Surrogate-model predictions

hexagonal NiSb(101̄1) deposited on 3C-Ag(111) by ML-predicted r2SCAN+rVV10 → ideal work of separation 1.91 J/m²
hexagonal Ti₂GaC(0001) deposited on monoclinic As₂Te₃(100) by ML-predicted r2SCAN+rVV10 (remark: this method failed a lab check: work of separation) → ideal work of separation 3.29 J/m²
Pd(111) on ZrO2-ended BaZrO3(001) (cubic perovskite structure) by ML-predicted r2SCAN+rVV10 (remark: this method failed a lab check: a work of adhesion's change between two substrates) → ideal work of separation 1.39 J/m²
face-centered cubic Pt(110) deposited on CrB-type TaB(111) by ML-predicted r2SCAN+rVV10 → ideal work of separation 4.99 J/m²
orthorhombic BiTi₈O₇(010) deposited on orthorhombic NdBO₃(100) by ML-predicted r2SCAN+rVV10 (remark: this method failed a lab check: work of separation) → ideal work of separation 1.46 J/m²
P6222 TaGe2(0001) on Pmmn Cu3Al(001) by ML-predicted r2SCAN+rVV10 → ideal work of separation 3.1 J/m²
hexagonal Ta₅N₆(0001) deposited on cubic SrO(100) by ML-predicted r2SCAN+rVV10 (remark: this method failed a lab check: work of separation) → ideal work of separation 1.65 J/m²
cubic BAs(110) deposited on orthorhombic Si₂N₂O(110) by ML-predicted r2SCAN+rVV10 → ideal work of separation 1.76 J/m²
face-centered cubic Rh(100) deposited on CaCu5-type ThIr₅(0001) by ML-predicted r2SCAN+rVV10 → ideal work of separation 5.31 J/m²
P63/mmc Mg(10-10) on P4mm BaTiO3(110) by ML-predicted r2SCAN+rVV10 (remark: this method failed a lab check: work of separation) → ideal work of separation 1.2 J/m²
tetragonal Ir₃Si(001) deposited on cubic ZnTe(110) by ML-predicted r2SCAN+rVV10 (remark: this method failed a lab check: work of separation) → ideal work of separation 1.92 J/m²
cubic HoTl(111) deposited on orthorhombic GdAlO₃(110) by ML-predicted r2SCAN+rVV10 (remark: this method failed a lab check: work of separation) → ideal work of separation 2.06 J/m²
tetragonal NbRu(101) deposited on cubic ZrO₂(111) by ML-predicted r2SCAN+rVV10 (remark: this method failed a lab check: work of separation) → ideal work of separation 2.16 J/m²
cubic YSe(100) deposited on cubic NaCl(100) by ML-predicted r2SCAN+rVV10 (remark: this method failed a lab check: work of separation) → ideal work of separation 0.61 J/m²
TaN(101̄0) (P6̄m2) deposited on hexagonal WN(0001) by ML-predicted r2SCAN+rVV10 → ideal work of separation 3.71 J/m²
cubic LaMg₂(111) deposited on hexagonal Ho(0001) by ML-predicted r2SCAN+rVV10 → ideal work of separation 2.09 J/m²
rhombohedral Ni₃S₂(101̄1) deposited on rhombohedral NaBiO₃(0001) by ML-predicted r2SCAN+rVV10 (remark: this method failed a lab check: work of separation) → ideal work of separation 0.76 J/m²
hexagonal ScB₂(112̄0) deposited on ζ-Fe2N-type W₂C(010) by ML-predicted r2SCAN+rVV10 → ideal work of separation 4.83 J/m²
Pm-3m RuAl(111) on Pnma GeS(100) by ML-predicted r2SCAN+rVV10 (remark: this method failed a lab check: work of separation) → ideal work of separation 3.22 J/m²
monoclinic CoGe(001) deposited on face-centered cubic Pd(110) by ML-predicted r2SCAN+rVV10 → ideal work of separation 3.98 J/m²
hexagonal ScB₂(0001) deposited on 4H SiC(0001)A by ML-predicted r2SCAN+rVV10 (remark: this method failed a lab check: work of separation) → ideal work of separation 4.76 J/m²
TaN(101̄0) (P6̄2m) deposited on cubic VFeSb(110) by ML-predicted r2SCAN+rVV10 (remark: this method failed a lab check: work of separation) → ideal work of separation 3.26 J/m²
Cmcm TiSi2(010) on I41/amd YSi2(001) by ML-predicted r2SCAN+rVV10 → ideal work of separation 2.68 J/m²
hexagonal MoC(101̄0) deposited on orthorhombic PtGe(001) by ML-predicted r2SCAN+rVV10 → ideal work of separation 2.7 J/m²